Values estimated by a neural network for materials that may not exist (not first-principles results):

[ML-r2SCAN] Zn2BaSeO6 (R-3m): vibrational contribution to the free energy at 50 K = 63 meV/atom
[ML-r2SCAN] SrLaSb2Se4S2O11 (P3): vibrational contribution to the free energy at 50 K = 58 meV/atom
[ML-r2SCAN] Au1 Ir16 Ti4 Zn1 (P21/m, #11): vibrational contribution to the free energy at 50 K = 28 meV/atom
[ML-r2SCAN] HfSiTe (P4/nmm): vibrational contribution to the free energy at 50 K = 33 meV/atom
[ML-r²SCAN+U] PbNi2V2O8 (lead nickel vanadate) (I41cd, #110): vibrational contribution to the free energy at 50 K = 68 meV/atom
[ML-r²SCAN+rVV10] Fe2 Ra1 Se4 (I4/m, #87): vibrational contribution to the free energy at 50 K = 25 meV/atom
[ML-r2SCAN] Be5 O36 W1 Zr14 (R-3, #148): vibrational contribution to the free energy at 50 K = 77 meV/atom
[ML-r2SCAN] Ag2 Ba1 O4 (I41/a, #88): vibrational contribution to the free energy at 50 K = 56 meV/atom
[ML-r²SCAN+U] BaCd7MnGe7O24 (R3m): vibrational contribution to the free energy at 50 K = 65 meV/atom
[ML-r2SCAN] GaV4Se8 (F-43m): vibrational contribution to the free energy at 50 K = 33 meV/atom
[ML-r2SCAN] MgNiOs3Se8 (R3m): vibrational contribution to the free energy at 50 K = 32 meV/atom
[ML-r²SCAN+U+rVV10] F3 Ni1 Tl1 (P63/mmc, #194): vibrational contribution to the free energy at 50 K = 38 meV/atom
[ML-r2SCAN] Mg2 N3 P1 Sn2 (C2, #5): vibrational contribution to the free energy at 50 K = 65 meV/atom
[ML-r²SCAN+rVV10] C3 Ca1 O7 Zr6 (P3, #143): vibrational contribution to the free energy at 50 K = 67 meV/atom
[ML-r²SCAN+rVV10] As2 O6 Rb2 Zr1 (P-3, #147): vibrational contribution to the free energy at 50 K = 55 meV/atom
[ML-r2SCAN] As4 O12 Sc3 V1 (R32, #155): vibrational contribution to the free energy at 50 K = 67 meV/atom
[ML-r²SCAN+rVV10] K2H24C30S5N6O4 (Amm2, #38): vibrational contribution to the free energy at 50 K = 188 meV/atom
[ML-r²SCAN+rVV10] La1 Mg1 S1 Sb1 (R3m, #160): vibrational contribution to the free energy at 50 K = 28 meV/atom
[ML-r2SCAN] Ba2 Cu1 Ge1 Si2 (Fmmm, #69): vibrational contribution to the free energy at 50 K = 29 meV/atom
[ML-r2SCAN] Zr3Ti3N4O16 (P-1): vibrational contribution to the free energy at 50 K = 84 meV/atom
[ML-r²SCAN+rVV10] MgAl2S4 (magnesium thioaluminate) (I-4, #82): vibrational contribution to the free energy at 50 K = 52 meV/atom
[ML-r2SCAN] C6 Cs2 K1 Mn1 N6 (P21/c, #14): vibrational contribution to the free energy at 50 K = 87 meV/atom
[ML-r²SCAN+U] Cs3MnTe3 (P-1): vibrational contribution to the free energy at 50 K = 11 meV/atom
[ML-r2SCAN] F5 Mg1 Rb3 (I4/mcm, #140): vibrational contribution to the free energy at 50 K = 36 meV/atom
[ML-r²SCAN+rVV10] Al1 Br4 Cs2 I2 (I4/mmm, #139): vibrational contribution to the free energy at 50 K = 16 meV/atom
[ML-r2SCAN] S4 Sc2 Zn1 (Pnma, #62): vibrational contribution to the free energy at 50 K = 41 meV/atom
[ML-r2SCAN] Cd1 N2 (Imm2, #44): vibrational contribution to the free energy at 50 K = 76 meV/atom
[ML-r²SCAN+rVV10] SrSnF4 (P4/nmm): vibrational contribution to the free energy at 50 K = 39 meV/atom
[ML-r2SCAN] Rh3Si (I4/mcm): vibrational contribution to the free energy at 50 K = 37 meV/atom
[ML-r2SCAN] Ga1 O2 Sc1 (R-3m, #166): vibrational contribution to the free energy at 50 K = 56 meV/atom
[ML-r2SCAN] Al2 Nd1 Pt5 (I4/mmm, #139): vibrational contribution to the free energy at 50 K = 28 meV/atom
[ML-r2SCAN] Ag2 Mg1 Se4 Si1 (I-42m, #121): vibrational contribution to the free energy at 50 K = 29 meV/atom